crystal & space group & method & estimated bandgap energy [eV] \\
\hline
TlFe₂Al₃Si₂O₁₂H₂ & P1 & ML-HSE06 hybrid DFT & 3.65 \\
barium aluminate (BaAl₂O₄) & P2₁/m & ML-HSE06 hybrid DFT & 5.81 \\
CsCaPdBi2 & Cmcm & ML-HSE06 hybrid DFT & 0.00 \\
KSi₈Bi₃O₈ & C2/m & ML-HSE06 hybrid DFT & 0.99 \\
CsF & Pm-3m & ML-DD-RSH-CAM with spin-orbit coupling & 10.72 \\
Bi35ZrN36 & P3m1 & ML-HSE06 hybrid DFT & 0.00 \\
Be3V4FeTe3Se8 & P63/mmc & ML-HSE06 hybrid DFT & 0.80 \\
sodium octafluoroprotactinate(V) (Na₃PaF₈) & I4/mmm & ML-HSE06 hybrid DFT & 6.64 \\
copper(II) gallate (CuGa₂O₄) & P2₁/m & ML-HSE06 hybrid DFT & 3.49 \\
SnOF & R3̄m & ML-HSE06 hybrid DFT & 2.85 \\
Mg₂Li₄GeTe₂ & P3̄m1 & ML-DD-r2SCANH with spin-orbit coupling & 1.42 \\
Sn₁₁NiO₂₀ & Pm & ML-HSE06 hybrid DFT & 0.91 \\
Au₂SiS₃ & Cmc2₁ & ML-HSE06+D3 & 2.21 \\
SbI₃Br₂Cl₆ & P1̄ & ML-HSE06 hybrid DFT & 2.03 \\
KH₂Br₄ & P1̄ & ML-HSE06 hybrid DFT & 3.37 \\
FeBaHF₂ & P1̄ & ML-HSE06 hybrid DFT & 2.10 \\
BaCaScGaSe5 & Cmc21 & ML-HSE06 hybrid DFT & 1.90 \\
Cs₂Ge₂S₅ & Fdd2 & ML-HSE06 hybrid DFT & 3.75 \\
HfAg₃KS₄ & P4̄3m & ML-G0W0 with spin-orbit coupling & 2.76 \\
YCa₂LiSe₄ & P2/m & ML-HSE06 hybrid DFT & 2.34 \\
Na2LiSc2BiP6O21 & P21 & ML-HSE06 hybrid DFT & 6.05 \\
Na₃PO₃S & R3c & ML-HSE06 hybrid DFT & 5.36 \\
C₉H₁₄CuF₃O₃S & P1̄ & ML-GW (G₀W₀@HSE06) & 6.62 \\
Ge₃TeSe₈ & R3̄m & ML-HSE06 hybrid DFT & 0.00 \\